Output of a DFT surrogate for known or invented materials (not first-principles results)

Compound  Symmetry  Functional  Average electron effective mass [m_0]
RbK3Cu2P2  Pm  ML-r²SCAN+rVV10  0.41
monoclinic Cl6 In1 Pr1 Rb2  No. 14  ML-r²SCAN+rVV10  1.75
HfTh3V2Rh2O16  I41md  ML-r2SCAN  4.6
Rb4AcNp3O12  C2/m  ML-r²SCAN+U  7.3